# Surrogate-model predictions (not simulated directly)

Crystal; Theory; Remark; Result
orthorhombic V₂B₃ (010)/tetragonal CuGaSe₂ (110) contact; ML-r²SCAN+rVV10 with HSE06 band edges; this method failed a lab check; electron barrier 0.48 eV
Ta dissolved in W at 400 K; ML-r2SCAN meta-GGA; -; free energy of segregation to grain boundaries -0.27 eV
ZrO₂ (100) (polar orthorhombic hafnia structure) with a Rh (111) overlayer; ML-r²SCAN+rVV10 with HSE06 band edges; -; electron barrier 1.97 eV
Se-Sb-S glass (19 at.% Sb and 13 at.% S, balance Se); ML-r²SCAN+rVV10; a learned potential made the glass; density 4.48 g/cm³